Surrogate-model predictions

With estimated HSE06 hybrid DFT, we obtain for a vacancy on the oxygen sublattice neighboring a tellurium atom occupying an oxygen lattice site (V_O–Te_O) in monoclinic HZO in Pc (ordered mixed crystal) (remark: shallow levels aren't counted) a transition level ε(6+/4+) measured from the VBM of 0.9 eV.